Within an ML model of a dielectric-dependent hybrid + spin-orbit coupling, a LaxBi1−xScO3 (x = 0.5)/LaGaO3 heterostructure, strained to NaTaO3 (001) (remark: this method failed a lab check) is found to have an electron barrier from the first layer into the second of 1.01 eV.
Within an ML model of a dielectric-dependent hybrid + spin-orbit coupling, a Ba0.5Ca0.5Hf0.25Sn0.75O3/BaxSr1−xHfO3 (x = 0.5) heterostructure, strained to SrSnO3 (001) (remark: this method failed a lab check) is found to have an electron barrier from the first layer into the second of 1.15 eV.
a Sr0.5Pb0.5Sn0.75Ti0.25O3/YInxLu1−xO3 (x = 0.75) heterostructure, strained to KTaO3 (001) was studied in an ML model of a dielectric-dependent hybrid + spin-orbit coupling (remark: this method failed a lab check), where its electron barrier from the first layer into the second equals 0.88 eV.
Within an ML model of a dielectric-dependent hybrid + spin-orbit coupling, a KTaxNb1−xO3 (x = 0.5)/SrSnO3 heterostructure, strained to GdScO3 (001) (remark: this method failed a lab check) is found to have an electron barrier from the first layer into the second of 0.68 eV.
a NaSbO3/SrZrxHf1−xO3 (x = 0.5) heterostructure, strained to Ba0.5Ca0.5HfO3 (001) was studied in an ML model of a dielectric-dependent hybrid + spin-orbit coupling (remark: this method failed a lab check), where its electron barrier from the first layer into the second equals 3.54 eV.
a KTaxSb1−xO3 (x = 0.5)/SrxPb1−xTiO3 (x = 0.5) heterostructure, strained to AgNbO3 (001) was studied in an ML model of a dielectric-dependent hybrid + spin-orbit coupling (remark: this method failed a lab check), where its electron barrier from the first layer into the second equals -1.15 eV.
Within an ML model of a dielectric-dependent hybrid + spin-orbit coupling, a SrSnO3/KSbO3 heterostructure, strained to Ba0.5Pb0.5ZrO3 (001) (remark: this method failed a lab check) is found to have an electron barrier from the first layer into the second of -2.36 eV.
Within an ML model of a dielectric-dependent hybrid + spin-orbit coupling, a PbTiO3/CaTiO3 heterostructure, strained to NaNbO3 (001) (remark: this method failed a lab check) is found to have an electron barrier from the first layer into the second of 0.31 eV.
Within an ML model of a dielectric-dependent hybrid + spin-orbit coupling, SrHfO3/PbZrO3 on CaHfO3(001) (remark: this method failed a lab check) is found to have an electron barrier from the first layer into the second of -1.83 eV.
a LaScxLu1−xO3 (x = 0.5)/LaScO3 heterostructure, strained to Ba0.5Pb0.5TiO3 (001) was studied in an ML model of a dielectric-dependent hybrid + spin-orbit coupling (remark: this method failed a lab check), where its electron barrier from the first layer into the second equals -0.40 eV.
Within an ML model of a dielectric-dependent hybrid + spin-orbit coupling, K0.5Ag0.5NbO3/YGaO3 on SrSnO3(001) (remark: this method failed a lab check) is found to have an electron barrier from the first layer into the second of 2.30 eV.
a LaxY1−xLuO3 (x = 0.5)/KTaO3 heterostructure, strained to SrZrO3 (001) was studied in an ML model of a dielectric-dependent hybrid + spin-orbit coupling (remark: this method failed a lab check), where its electron barrier from the first layer into the second equals -3.12 eV.